# Learned estimates of DFT results for materials that may not exist (not first-principles results)

Compound & Space group & System & Method & Remark & Result \\
\hline
Sb2O5 & C2/m & - & ML-evGW0 & - & predicted bandgap 3.38 eV \\
rhombohedral B16 W1 Zr7 & #160 & - & ML-DFT-HSE06 & - & predicted bandgap 0.00 eV \\
monoclinic Cu4 Ni1 Zn1 & #5 & - & ML-DFT-r2SCAN & - & free-carrier plasma frequency 6.25 eV \\
monoclinic Nb1 O4 Sc1 & #13 & Nb on the Sc site & ML-DD-RSH-CAM & further charges may be stable & (0/−) thermodynamic transition level above the valence band edge 5.35 eV \\
MgGa2 & I41/amd & - & ML-DFT-r2SCAN & - & ρ(300 K) 12.9 μΩ-cm \\
monoclinic Ca2 Co2 La2 Zn3 & #7 & - & ML-DFT-r2SCAN & - & G 17.9 GPa \\
orthorhombic Nb3 Pt2 V3 & #25 & - & ML-DFT-r2SCAN & - & G 104 GPa \\
triclinic O20 P2 Re2 Tl6 Tm5 & #2 & - & ML-DFT-r2SCAN & - & ε(0) 22.7 \\